# Surrogate-model predictions

Calculations on RbGaTe₂ [I4/mcm] with ML-r²SCAN+rVV10 yield a vibrational free energy (100 K) of 9.8 meV/atom. With ML-r²SCAN+SOC, we obtain for Na₄CaZrCdF₁₂ [P6₃/m] a conduction spin splitting coefficient α of 0.0000 eV Å. With ML-r²SCAN, we obtain for PdHf₂Zn₂ [P4/mbm] a Poisson ratio of 0.311. With ML-r²SCAN shifted to the HSE06 gap, we obtain for RhNb₃O₉ [C2/c] a birefringence at 589 nm of 0.109. Calculations on Tl₄CoW₆Br₆Cl₁₂ [C2/c] (T = 300 K) with ML-r²SCAN+U+rVV10 yield a lattice thermal conductivity of 0.37 W/(m K). Calculations on Ba₄SiI₄ [C2/m] (T = 300 K) with ML-r²SCAN+rVV10 yield a median lifetime (heat carriers) of 13.5 ps. With ML-r²SCAN+rVV10 with HSE06 band edges, we obtain for P substituting for N in manganese azide [P31c] (remark: further charges may be stable) a transition level below conduction band (0/-1) of 1.02 eV. With ML-r²SCAN+rVV10, we obtain for K₄BiPu₃S₈ [R-3m] a density of 5.20 g/cm³.